Machine-learning estimates, not calculations

Rh(001)–Ta-ended Ta2AlC(0001) interface by ML-predicted r2SCAN+rVV10 (remark: this method has passed no lab check, and failed one on pairs that react) -> work of separation 6.68 J/m²
Im-3m W(110) on P42/mnm MgSb2O6(001) by ML-predicted r2SCAN+rVV10 (remark: this method failed a lab check: work of separation) -> work of separation 4.31 J/m²
Immm Ti3B4(001) on Cmcm YGe(111) by ML-predicted r2SCAN+rVV10 -> work of separation 2.2 J/m²
P-3c1 Mg4Nb2O9(0001) on P63/mmc WSe2(0001) by ML-predicted r2SCAN+rVV10 -> work of separation 0.47 J/m²
Im-3m W(100) on Fm-3m Pd(100) by ML-predicted r2SCAN+rVV10 -> work of separation 5.36 J/m²
Pm-3m Ti3AlN(100) on P4/nmm SmSF(001) by ML-predicted r2SCAN+rVV10 (remark: this method failed a lab check: work of separation) -> work of separation 1.8 J/m²
Pbcn W2C(010) on Pm-3m PrHg(111) by ML-predicted r2SCAN+rVV10 -> work of separation 3.29 J/m²
P63/mmc GaS(0001) on Pnnm FeAs2(001) by ML-predicted r2SCAN+rVV10 -> work of separation 0.67 J/m²
P63/m Si3N4(0001) on P-3m1 Nd2O3(0001) by ML-predicted r2SCAN+rVV10 -> work of separation 3.08 J/m²
Pm-3m LaPd3(110) on I-4 ZnGa2Te4(100) by ML-predicted r2SCAN+rVV10 (remark: this method failed a lab check: work of separation) -> work of separation 1.66 J/m²
Pnma ZrPtGe(001) on P2/c GdTaO4(010) by ML-predicted r2SCAN+rVV10 (remark: this method failed a lab check: work of separation) -> work of separation 1.19 J/m²
C2/m Ta2Te3(20-1) on P21212 Pd7Se4(100) by ML-predicted r2SCAN+rVV10 -> work of separation 1.04 J/m²
Pnna SnWO4(010) on P-3m1 ZrS2(0001) by ML-predicted r2SCAN+rVV10 -> work of separation 0.21 J/m²
R-3c Zr3O(0001) on I4/mcm Mo5Ge3(101) by ML-predicted r2SCAN+rVV10 -> work of separation 4.23 J/m²
I-42m Cu2CdSnS4(001) on C2/m Al2O3(100) by ML-predicted r2SCAN+rVV10 -> work of separation 0.41 J/m²
Fddd BaAu2P4(001) on Pnma CaTiO3(001) by ML-predicted r2SCAN+rVV10 -> work of separation 0.76 J/m²
I4/mmm In(101) on Fm-3m Pt(110) by ML-predicted r2SCAN+rVV10 -> work of separation 3.77 J/m²
Pm-3m PdCu3(110) on Pnma ScAlO3(001) by ML-predicted r2SCAN+rVV10 (remark: this method failed a lab check: work of separation) -> work of separation 1.57 J/m²
Fm-3m YSb(100) on F-43m InP(100) by ML-predicted r2SCAN+rVV10 (remark: this method failed a lab check: work of separation) -> work of separation 1.23 J/m²
R-3m NaHF2(01-12) on P42/mnm SnO2(110) by ML-predicted r2SCAN+rVV10 -> work of separation 0.95 J/m²
Ga(010) on Ti-ended Ti2GaC(0001) (211 MAX structure) by ML-predicted r2SCAN+rVV10 (remark: this method has passed no lab check, and failed one on pairs that react) -> work of separation 3.82 J/m²
F-43m ZnS(100) on Pm-3m PbTiO3(100) by ML-predicted r2SCAN+rVV10 -> work of separation 1.28 J/m²
R3m NiS(02-21) on Pnma LaInO3(001) by ML-predicted r2SCAN+rVV10 (remark: this method failed a lab check: work of separation) -> work of separation 1.19 J/m²
Hf(0001)–MgWO4(−111) interface by ML-predicted r2SCAN+rVV10 (remark: this method failed a lab check: a work of adhesion's change between two substrates) -> work of separation 2.94 J/m²
Pm-3n Cr3Si(100) on Fm-3m Th(100) by ML-predicted r2SCAN+rVV10 -> work of separation 3.44 J/m²
Fd-3m YPt2(110) on Pm-3m ErMg(110) by ML-predicted r2SCAN+rVV10 -> work of separation 3.43 J/m²
AgMg(110)–B-ended Mo2B(001) interface by ML-predicted r2SCAN+rVV10 (remark: this method has passed no lab check, and failed one on pairs that react) -> work of separation 2.67 J/m²
Fm-3m Co(100) on Fm-3m TiN(100) by ML-predicted r2SCAN+rVV10 -> work of separation 2.64 J/m²
P63/mmc NiSb(0001) on Fm-3m ZrC(100) by ML-predicted r2SCAN+rVV10 -> work of separation 3.02 J/m²
P63/mmc Zr2InN(0001) on Pm-3m TiIr3(100) by ML-predicted r2SCAN+rVV10 -> work of separation 6.31 J/m²
Pm-3m Ca3PN(110) on P212121 Ag2GeO3(001) by ML-predicted r2SCAN+rVV10 -> work of separation 2.83 J/m²
Pm-3m Ni3Ge(111) on P63/mmc Ti2AlN(0001) by ML-predicted r2SCAN+rVV10 -> work of separation 5.29 J/m²